# A fitted model's guesses for real and hypothetical materials (not first-principles results)

crystal  space group  theory  remark  highest phonon wavenumber at q = 0 (without LO–TO splitting) [cm⁻¹]
Sn2Ru2Ba  I4/mmm  ML-DFT (r2SCAN)  without LO-TO splitting  225
Li2Sn4O9  Cm  ML-hybrid DFT (HSE06)  without LO-TO splitting  767
ordered LaAsSe1.5S1.5  P-4  ML-r2SCAN+rVV10  without LO-TO splitting  324
MgIn2VO6  P1  ML-r2SCAN+U  without LO-TO splitting  691
Bi2CeNa3Te3As2  P-3m1  ML-DFT (r2SCAN)  without LO-TO splitting  181
BiAs4P2AuS28  C2  ML-DFT (r2SCAN)  without LO-TO splitting  609
BaMnP2O7  P-1  ML-r2SCAN+U  without LO-TO splitting  1190
Mo3Ga  Pm-3n  ML-DFT (r2SCAN)  without LO-TO splitting  276
CoMgGe2O6  P-1  ML-r2SCAN+U  without LO-TO splitting  835
Ni3MgLi2O8  R-3m  ML-hybrid DFT (HSE06)  without LO-TO splitting  713
Cu3AsSe2S2  Pn-3  ML-DFT (r2SCAN)  without LO-TO splitting  304
SrCoZr2O6  P42/nmc  ML-r2SCAN+U  without LO-TO splitting  787